Learned estimates of DFT results for real and hypothetical materials (not calculations):

ML-HSE06 run on Nb2 Ni1 O8 Sr2 [No. 166] finished: electronic permittivity = 4.0
ML-r²SCAN run on Ba2 Cd1 S6 U1 [No. 143] finished: electronic permittivity by r2SCAN = 6.7
ML-HSE06 run on Bi2 Li2 Na1 Y1 [No. 164] finished: electronic permittivity = 13
ML-HSE06 run on Ca1 Co1 F5 [No. 15] finished: electronic permittivity = 2.3
ML-r²SCAN run on As2 Ba1 Mg2 [No. 164] finished: electronic permittivity = 7.9
ML-HSE06 run on Co1 Mg2 O5 V1 [No. 44] finished: electronic permittivity = 4.0
ML-r²SCAN run on Ag2 O4 Si1 Zn1 [No. 82] finished: electronic permittivity by r2SCAN = 4.1
ML-r2SCANh run on Ba1 Cd3 O12 Ti4 [No. 107] finished: electronic permittivity = 5.4
ML-HSE06 run on Ag1 Cr4 Ga1 S8 [No. 26] finished: electronic permittivity = 7.9
ML-r2SCAN+U and HSE06 run on K2 Li1 Mn1 O4 [No. 8] finished: electronic permittivity = 2.8
ML-r2SCAN and HSE06 run on Cu1 F6 Tl3 [No. 14] finished: electronic permittivity = 3.5
ML-r²SCAN run on KBa5SiAsO2 [Pmn21] finished: electronic permittivity by r2SCAN = 9
ML-HSE06, on the structure from r2SCAN+U run on Ni1 O3 Pt1 [No. 161] finished: electronic permittivity = 7.7
ML-r²SCAN run on Ga1 O1 [No. 61] finished: electronic permittivity by r2SCAN = 4.2
ML-r²SCAN run on Ag1 Cu2 Hf1 Li1 S2 Te2 [No. 35] finished: electronic permittivity by r2SCAN = 6.3
ML-HSE06, on the structure from r2SCAN run on Li2CaSi7S7 [P-1] finished: electronic permittivity in HSE06 = 6.2